Crystal, Symmetry, System, Method, Remark, Result
vanadium monoboride, Fm-3m, -, "ML-r2SCAN, quasi-harmonic to first order", -, mean linear thermal expansion coefficient at room temperature from r2SCAN 5.3 10⁻⁶/K
Pt₃Sb₂, Ibam, "V_Pt migration, path: the easiest", ML-r2SCAN on a learned potential's paths, -, migration energy ΔE_m 1.36 eV
BiAl₃Te₆, P3₁, -, ML-r2SCAN+rVV10, -, E_f -0.44 eV atom⁻¹
non-crystalline Te₀.₄₉Ge₀.₃₁Sn₀.₁₂Si₀.₀₈, -, -, ML-r2SCAN+rVV10, a learned potential made the glass, ΔE_form 0.01 eV atom⁻¹
WFe₂Al₃(11-21) slab, P-3m1, -, ML-r²SCAN, -, E_vac − E_F 4.44 eV
Ag(001)/Bi₂O₃(−101) interface, -, -, ML-r2SCAN+rVV10, this method failed a lab check, W_sep 0.64 J/m2
La₃Sb₅, P-1, -, ML-r2SCAN+rVV10, -, bare plasma frequency ω_pl 1.69 eV
GeSi₇O₁₆, Immm, -, "ML-HSE06 with spin-orbit coupling where it matters, over all directions", -, electron effective mass 0.49 mₑ
Pb₂H₇GdO₈S, Fmm2, -, ML-HSE06, -, ion-clamped dielectric constant 3.43
"In₀.₂₅Al₀.₁₈₇₅Ga₀.₅₆₂₅As/In₀.₅Ga₀.₅As₀.₆₈₇₅P₀.₃₁₂₅ heterojunction, coherently strained to (001)-oriented GaAs", -, -, ML-HSE06 + SOC, this method failed a lab check, electron barrier from In₀.₂₅Al₀.₁₈₇₅Ga₀.₅₆₂₅As into In₀.₅Ga₀.₅As₀.₆₈₇₅P₀.₃₁₂₅ -0.17 eV
AuZn(100)/Nb₂C(100) interface, -, -, ML-r2SCAN+rVV10, this method failed a lab check, W_sep 3.65 J/m2
Li₃GaBi₂, Ibam, -, ML-r2SCAN+rVV10, -, E_f -0.40 eV atom⁻¹
phosphorus, R-3m, dilute Sn impurity, ML-r2SCAN+rVV10, -, enthalpy of solution from the pure element 0.77 eV
CdO, P63mc, (11-20) surface, ML-r2SCAN+rVV10, -, surface energy per unit area 1.05 J/m2
non-crystalline Mg₀.₅₃W₀.₃₇Ti₀.₁O₁.₈₄, -, -, ML-r2SCAN with HSE06's shift, a learned potential made the glass; this method failed a lab check, estimated optical gap E_opt from Tauc extrapolation 4.35 eV
CoCrN2, P-4m2, "neutral N vacancy, N-rich", ML-r²SCAN, -, E_f 1.57 eV